# Values estimated by a neural network for materials that may not exist

According to ML-DFT (r2SCAN), Dy5Lu3O12 (I212121) has an electron effective mass m* of 0.50 m0.

At the ML-HSE06+SOC level, In0.125Al0.875As0.375P0.625/Al0.25Ga0.75As0.625P0.375 on GaAs(110) (remark: this method failed a lab check) shows an Ec(Al0.25Ga0.75As0.625P0.375) - Ec(In0.125Al0.875As0.375P0.625) of 0.29 eV.

According to ML-QSGW, N6O2F4 (P21/c, no. 14) has an estimated energy band gap of 9.25 eV.

According to ML-DFT (r2SCAN), the ScIr–c-BN (110) interface has a γ_int of 2.94 J/m^2.

According to ML-HSE06+SOC, the interface of GaSb with InAs1−xPx (x = 0.1875) (substrate: InP(001)) (remark: this method failed a lab check) has an Ev(GaSb) - Ev(InAs0.8125P0.1875) of 0.79 eV.

At the ML-DFT (r2SCAN) level, Ba2PrAlSe5 (Cmc21) shows a clamped-ion dielectric permittivity ε(∞) of 5.61.

At the ML-r2SCAN+rVV10 level, the B3 BeTe (110)/cubic ZnTe (111)B interface (remark: this method failed a lab check) shows a W_sep of 0.37 J/m^2.

According to ML-r2SCAN with HSE06 band edges, Li_Zn in BaZn(BiO3)F (P-6, no. 174) (growth conditions most conducive to defect formation) (remark: further charges may be stable) has an E_form (EF at midgap) of 0.19 eV.

According to ML-r2SCAN with HSE06 band edges, Sn on In's site in InGa7As8 (F-43m) (remark: further charges may be stable) has a (+/0) level relative to the valence band maximum of 1.07 eV.

According to ML-DFT (r2SCAN), CdGa3As3Te (P63mc) has a modulus of rigidity of 33.0 GPa.

According to ML-r2SCAN+rVV10, NiSi2 (111)/1L GeS has an unrelaxed work of separation W_sep of 1.08 J/m^2.

At the ML-r2SCAN+rVV10 level, AuSn4Cr2 (P-1) shows an estimated energy band gap of 0.00 eV.